Please note that all values here are machine-learned estimates of the indicated method's results, not actual calculations or measurements. Some random noise has been added.

Question: For RuAl (110)/LaAlO3 (10-14) (rhombohedral perovskite structure) with boron at 9.9 atoms per nm² between film and substrate (remark: not checked against measurements), what is the interfacial work of separation in ML-estimated r2SCAN? Answer: 1.8 J m-2.
The ML-estimated HSE06 value of the E_b (neutral defects, energy cost of separating the pair) for La on Sr's site next to P on Sr's site in tetragonal SrTiO3 (I4/mcm) is about 0.6 eV.
The ML-estimated HSE06 overall cluster binding energy (all species neutral, positive when more stable than the fully separated parts) for a vacancy decorated with one Bi and two Ge on adjacent substitutional sites in diamond cubic Si (Fd-3m) is 3.4 eV.
With ML-estimated HSE06, the pairing energy (neutral pair from neutral constituents, energy released on pairing) for a complex of a substitutional titanium atom and a substitutional lithium atom in diamond cubic elemental silicon is 2.3 eV.
In this work, the complex binding energy (energy cost of separating the pair) for neutral defects for manganese on the indium site neighboring platinum on the indium site in cubic diindium trioxide at the ML-estimated HSE06 level is -0.10 eV.
